# Neural-network predictions for possibly hypothetical materials (not first-principles results)

amorphous Ga11Ge15Si39Te27Se8 by ML-r2SCAN+D3 (remark: a learned potential made the glass) → E_form -0.07 eV/atom